Ge2 Mg2 P1 Rh1 Sc3 (space group Amm2) | ML-DFT-r2SCAN | imaginary part of the interband dielectric function at 0.5 eV 22.4